Rough figures, taken from calculations and perturbed at random

sapphire (Al₂O₃), C_Al-Mg_Al pair by approximate HSE06 hybrid DFT (remark: C_Al–Mg_Al(-5) has rearranged away from the named sites; the host may rearrange around C_Al–Mg_Al(-5); some electrons of C_Al–Mg_Al(-5) may be the host's own; C_Al–Mg_Al(-5) may not be converged; the host may rearrange around C_Al(-3)) → E_bind ((C_Al–Mg_Al)[5-] formed from C_Al[3-] + Mg_Al[-] + e⁻, positive means attraction) -0.61 eV
diamond (C), Si_C-Hᵢ pair by approximate HSE06 hybrid DFT (remark: Si_C–H_i(0) is lower with its parts further apart) → E_bind (neutral defects, positive means attraction) -0.09 eV
m-HfO₂, Nb_Hf-Hᵢ pair by approximate HSE06 hybrid DFT → E_bind ((Nb_Hf–Hᵢ)[+] formed from Nb_Hf[0] + Hᵢ[+], positive means attraction) 0.43 eV
m-ZrO₂, Ga_Zr-Mg_Zr pair by approximate HSE06 hybrid DFT (remark: the host may rearrange around Ga_Zr–Mg_Zr(0)) → E_bind (neutral defects, positive means attraction) 0.89 eV
alpha-quartz SiO₂ (P3₂21), C_Si-P_Si pair by approximate HSE06 hybrid DFT → E_bind (neutral defects, positive means attraction) 1.24 eV
wurtzite GaN (P6₃mc), Mn_Ga-O_N pair by approximate HSE06 hybrid DFT → E_bind ((Mn_Ga–O_N)[0] formed from Mn_Ga[-] + O_N[+], positive means attraction) 1.32 eV
zinc-blende SiGe (F-43m), B on Ge's site next to interstitial H, an ordered alloy by approximate HSE06 hybrid DFT → E_bind (EF at the VBM, positive means attraction) 0.71 eV
zinc-blende ZnSe (F-43m), N on Se's site next to interstitial H by approximate HSE06 hybrid DFT → E_bind (neutral defects, positive means attraction) 4.88 eV